Within ML-r2SCAN+rVV10 with HSE06 band edges, arsenic-site iron (Fe_{As}) in Ga₂SbAs in I4̄2d (at the defect's most favorable μ limit) (remark: further charges may be stable) is found to have a formation energy with the Fermi level at midgap of 1.44 eV.
Within ML-r2SCAN, B₃₁Co₂₆Cr₁₀Fe₃₃ amorphous alloy (remark: a learned potential made the glass) is found to have a formation energy of 0.00 eV per atom.
the cubic potassium magnesium fluoride (100)/orthorhombic iron diselenide (101) heterojunction was studied in ML-r2SCAN+rVV10 with HSE06 band edges, where its valence band offset ΔE_v (positive if lower in FeSe₂) equals -3.60 eV.
Within ML-r2SCAN, a-La₂O₃-SiO₂ (39.9 mol% La₂O₃, balance SiO₂) (remark: a learned potential made the glass) is found to have a formation energy of -3.43 eV per atom.